A fitted model's guesses for real and hypothetical materials (not first-principles results)

Calculations on Mg2Pt4Si [P4/mmm] with ML-r²SCAN yield a lowest plasmon excitation energy of 17.4 eV.
With ML-r²SCAN, we obtain for Ca2RhIrSi2 [Ibam] a lowest plasmon excitation energy of 14.9 eV.
With ML-r²SCAN, we obtain for TiFe3Au [C2/c] a lowest plasmon excitation energy of 12.7 eV.
Calculations on Ba5Pt2Ge [I4/mcm] with ML-r²SCAN yield a lowest plasmon excitation energy of 8.7 eV.
Calculations on Ca2RhLaGe [C2/m] with ML-r²SCAN yield a lowest plasmon excitation energy of 11.7 eV.
With ML-r²SCAN, we obtain for Mn3V4FeRu4Au4 [P23] a lowest plasmon excitation energy of 12.9 eV.
With ML-r²SCAN, we obtain for Rb8SnHg3Pd8 [I4/mmm] a lowest plasmon excitation energy of 5.6 eV.
Calculations on ordered Ba0.2Sr0.05Ca0.75 [P4/mmm] with ML-r²SCAN yield a lowest plasmon excitation energy of 4.5 eV.
Calculations on Sm6GeAs5P4 [Cmm2] with ML-r²SCAN+rVV10 yield a lowest plasmon excitation energy of 16.7 eV.
Calculations on Mn2VGa [Fm-3m] with ML-r²SCAN yield a lowest plasmon excitation energy of 16.1 eV.
With ML-r²SCAN, we obtain for MgZr3Zn4 [I4/mmm] a lowest plasmon excitation energy of 14.7 eV.
Calculations on Ca2FeCuC [P4/mmm] with ML-r²SCAN yield a lowest plasmon excitation energy of 10.7 eV.
With ML-r²SCAN, we obtain for CaHf2Pd3 [P4/mmm] a lowest plasmon excitation energy of 11.6 eV.
Calculations on CoRh6Sb [P4/mmm] with ML-r²SCAN yield a lowest plasmon excitation energy of 20.0 eV.
With ML-r²SCAN, we obtain for Ni2FeIn [Fm-3m] a lowest plasmon excitation energy of 13.2 eV.
Calculations on Mg4AlSi2Ni5Pt8 [P-6m2] with ML-r²SCAN yield a lowest plasmon excitation energy of 17.2 eV.